Predictions of a model fitted to DFT for real and hypothetical materials (not simulated directly)

Ti2IrAuAl2 [P-6m2, No. 187] by ML-r²SCAN → unscreened plasma frequency 3.5 eV
ZrPt3 [R-3m, No. 166] by ML-r²SCAN → unscreened plasma frequency 2.2 eV